Machine-learning estimates, not calculations

Q: What does ML-hybrid DFT (HSE06) give for the (Li$_{Ga}$ + Ta$_{Ga}$) complex in gallium nitride (remark: shallow levels aren't counted)?
A: The (+/0) CTL above the VBM is 0.39 eV.

Task: estimate the ML-estimated hybrid DFT (HSE06) result for the (N$_{i}$ + Ni$_{i}$) complex in silicon.
Answer: binding energy (> 0 is attractive) for (N$_{i}$–Ni$_{i}$)$^{+}$ from N$_{i}^{+}$ + Ni$_{i}^{0}$ 0.76 eV

Task: estimate the ML-predicted hybrid DFT (HSE06) result for the (S$_{O}$ + H$_{i}$) complex in α-alumina (R-3c).
Answer: binding energy (> 0 is attractive) for (S$_{O}$–H$_{i}$)$^{3+}$ from S$_{O}^{2+}$ + H$_{i}^{+}$ -0.28 eV

Q: What does ML-predicted DFT (r2SCAN) give for diffusion of Ta-site Ga via Ta vacancies in bcc tantalum?
A: The migration barrier is 0.95 eV.

Q: What does ML-predicted hybrid DFT (HSE06) give for the (Cd$_{Mg}$ + F$_{O}$) complex in magnesium oxide?
A: The binding energy (> 0 is attractive) for (Cd$_{Mg}$–F$_{O}$)$^{2+}$ from Cd$_{Mg}^{+}$ + F$_{O}^{+}$ is -0.38 eV.

Q: What does ML-predicted hybrid DFT (HSE06) give for the (Be$_{Zr}$ + Ni$_{i}$) complex in monoclinic zirconia?
A: The binding energy (> 0 is attractive) for neutral defects is 5.01 eV.

Q: What does surrogate hybrid DFT (HSE06) give for the (Ba$_{Si}$ + Fe$_{Si}$) complex in hafnium silicate (I4$_1$/amd)?
A: The binding energy (> 0 is attractive) for neutral defects is 0.92 eV.

Q: What does ML-predicted DFT (r2SCAN) give for N migration by the interstitial mechanism in GeO2 (P42/mnm) (rutile, charge +2)?
A: The migration barrier is 1.26 eV.